Values estimated by a neural network for materials that may not exist (not simulated directly).

an ML model of the study of a defect (r2SCAN, against HSE06's band edges) run on BaMn2BiAs in I4mm, Sb on Ba's site (remark: further charges may be stable) finished: defect's formation energy in mid-gap, under the growth that favours it = 1.9 eV
ML-r2SCAN run on thorium molybdenum carbide ThMoC2 in Pnma finished: bulk modulus = 224 GPa